Compound	Symmetry	System	Functional	Surface formation energy [J m⁻²]
CaSbP	P4/nmm	(001) surface	ML-r2SCAN meta-GGA	0.38